Surrogate-model predictions for real and hypothetical materials (not simulated directly)

Q: What does ML-r²SCAN give for SiO2 covered by AlSi3 (remark: a learned potential made the glass; this method failed a lab check)?
A: The metal gate effective work function is 3.96 eV.

Q: What does ML-r²SCAN give for SiO2 covered by Ga3Mo (remark: a learned potential made the glass; this method failed a lab check)?
A: The metal gate effective work function is 4.25 eV.

Q: What does ML-r²SCAN give for HfSiO4 covered by crystalline Ru3Pd (remark: a learned potential made the glass; this method failed a lab check)?
A: The metal gate effective work function is 4.97 eV.

Q: What does ML-r²SCAN give for ZrO2 covered by crystalline TcW (remark: a learned potential made the glass; this method failed a lab check)?
A: The metal gate effective work function is 4.09 eV.

Task: estimate the ML-r²SCAN result for Al2O3 covered by crystalline Hf3AlN4 (remark: a learned potential made the glass; this method failed a lab check).
Answer: metal gate effective work function 4.51 eV

Q: What does ML-r²SCAN give for ZrO2 covered by Y3Ir (remark: a learned potential made the glass; this method failed a lab check)?
A: The metal gate effective work function is 3.56 eV.

Task: estimate the ML-r²SCAN result for SiO2 covered by Sb3Y (remark: a learned potential made the glass; this method failed a lab check).
Answer: metal gate effective work function 3.98 eV

Task: estimate the ML-r²SCAN result for HfO2 covered by crystalline W3Y, interfacial oxygen 4.5 nm⁻² (remark: a learned potential made the glass; this method failed a lab check).
Answer: metal gate effective work function 3.60 eV

Task: estimate the ML-r²SCAN result for HfO2 covered by crystalline Hf3NbN4, interfacial oxygen 4.5 nm⁻² (remark: a learned potential made the glass; this method failed a lab check).
Answer: metal gate effective work function 4.17 eV

Task: estimate the ML-r²SCAN result for HfO2 covered by RuNb (remark: a learned potential made the glass; this method failed a lab check).
Answer: metal gate effective work function 3.92 eV

Task: estimate the ML-r²SCAN result for largely disordered Ru3Nb on amorphous HfSiO4 with 7 O/nm² between them (remark: a learned potential made the glass; this method failed a lab check).
Answer: metal gate effective work function 5.23 eV

Q: What does ML-r²SCAN give for HfSiO4 covered by Ti3Ir, interfacial oxygen 7 nm⁻² (remark: a learned potential made the glass; this method failed a lab check)?
A: The metal gate effective work function is 4.05 eV.

Q: What does ML-r²SCAN give for CoRu on amorphous ZrO2 (remark: a learned potential made the glass; this method failed a lab check)?
A: The metal gate effective work function is 4.48 eV.

Q: What does ML-r²SCAN give for HfO2 covered by Re3Sr (remark: a learned potential made the glass; this method failed a lab check)?
A: The metal gate effective work function is 3.29 eV.

Task: estimate the ML-r²SCAN result for HfSiO4 covered by PtSr, interfacial oxygen 7 nm⁻² (remark: a learned potential made the glass; this method failed a lab check).
Answer: metal gate effective work function 4.05 eV

Task: estimate the ML-r²SCAN result for Sc3Nb on amorphous HfO2 (remark: a learned potential made the glass; this method failed a lab check).
Answer: metal gate effective work function 3.35 eV